{"compound": "largely disordered BaW electrode on amorphous Al₂O₃", "method": "ML-DFT-r2SCAN", "remark": "a learned potential made the glass", "unrelaxed work of separation [J/m²]": 2.63}